Machine-learning estimates, not calculations

surrogate HSE06 gives Zn on Mg's site next to interstitial Cu in MgO (Fm-3m) a fixed-charge binding energy (q = +1) of 0.39 eV.